amorphous SiO2/HfO2 stack with a layer of zirconium oxide
functional: ML-r²SCAN
remark: a learned potential made the glass; this method failed a lab check; the HfO2 is largely crystalline
threshold voltage shift: -0.091 V

BaOsIrP2 (I-4m2, #119), neutral Ir vacancy, μ_Ir at the Ir-rich limit
functional: ML-r²SCAN
ΔE_f: 1.90 eV

LaMgAl11O19 (P6_3mc, #186)
functional: ML-HSE06
predicted band gap: 6.51 eV

amorphous Co–Nb–Al alloy (87 at.% Co, 8 at.% Nb and 5 at.% Al)
functional: ML-r²SCAN
remark: a learned potential made the glass; the modulus is about 15% above a fully relaxed glass's
Young's modulus: 158 GPa

In0.25Al0.75P/GaAs0.75P0.25 heterojunction on GaAs(001)
functional: ML-HSE06 + SOC
remark: this method failed a lab check
valence band offset E_v(first layer) − E_v(second layer): -0.76 eV

Ti3Ni2 (R-3, #148)
functional: ML-r²SCAN
plasma energy: 1.85 eV

SrZnOSe (P-42_1m, #113)
functional: ML-r²SCAN
hole effective mass m_h*: 0.95 mₑ

Li2AgPuCl8 (P-1, #2)
functional: ML-r²SCAN+rVV10
electron effective mass m*: 6.8 mₑ